Properties predicted by machine learning for possibly hypothetical materials (not calculations).

When Zr2RhPt2 (P4/mbm) is calculated with ML-DFT (r2SCAN), the unscreened free-electron (Drude) plasma energy is 4.02 eV.

We ran ML-DFT (r2SCAN) on NaGa (#156) and found that its unscreened free-electron (Drude) plasma energy is 2.34 eV.

We ran ML-DFT (r2SCAN) on Mo<sub>3</sub>GaC<sub>2</sub> (#25) and found that its unscreened free-electron (Drude) plasma energy is 4.57 eV.

When Hf<sub>2</sub>AlC (#194) is calculated with ML-DFT (r2SCAN), the unscreened free-electron (Drude) plasma energy is 4.27 eV.